Within ML-r2SCAN, PbBrVO5 in P-1 is found to have a hole polaron mass of 7.1 m_e.
Within ML-r2SCAN+rVV10 and r2SCAN, orthorhombic Mg₂Ca₃B₅As₅S₂₀ in Iba2, no. 45 is found to have a hole polaron mass of 4.0 m_e.
Within ML-r2SCAN, orthorhombic TaMn₂LaN₄ in Pmn2₁, no. 31 is found to have a hole polaron mass of 3.15 m_e.
Sr4Cu2Bi11P3O21 in P63/mmc was studied in ML-r2SCAN, where its hole polaron mass equals 7.5 m_e.
Within ML-r2SCAN, monoclinic TaSr₂N₃ in C2/c, no. 15 is found to have a hole polaron mass of 4.9 m_e.
rhombohedral RhLiO₂ in R-3m, no. 166 was studied in ML-r2SCAN, where its hole polaron mass equals 6.7 m_e.
Zn2SiAg4SnTe2Se6 in P-1 was studied in ML-r2SCAN+rVV10 and r2SCAN, where its hole polaron mass equals 0.69 m_e.
Within ML-r2SCAN, orthorhombic V₂BeSc₄Ca₄O₁₄ in Pbcm, no. 57 is found to have a hole polaron mass of 8.8 m_e.
Within ML-r2SCAN, tetragonal ScCuRaS₃ in I-42m, no. 121 is found to have a hole polaron mass of 1.23 m_e.
Within ML-r2SCAN, tetragonal In₃AgAs₂Se₂ in P-4m2, no. 115 is found to have a hole polaron mass of 0.50 m_e.
Within ML-r2SCAN, GeSiON2 in P21 is found to have a hole polaron mass of 6.2 m_e.
orthorhombic CaSr₂P₂ in Cmc2₁, no. 36 was studied in ML-r2SCAN+rVV10 and r2SCAN, where its hole polaron mass equals 1.67 m_e.
RaInAlS4 in P4/nbm was studied in ML-r2SCAN+rVV10 and r2SCAN, where its hole polaron mass equals 2.24 m_e.
triclinic Zn₃Th₂B₃S₁₁ in P-1, no. 2 was studied in ML-r2SCAN, where its hole polaron mass equals 2.31 m_e.
orthorhombic Ga₂Na₂Se₃S in Fddd, no. 70 was studied in ML-r2SCAN, where its hole polaron mass equals 1.24 m_e.
orthorhombic SrTeS₃ in Pnma, no. 62 was studied in ML-r2SCAN+rVV10 and r2SCAN, where its hole polaron mass equals 1.44 m_e.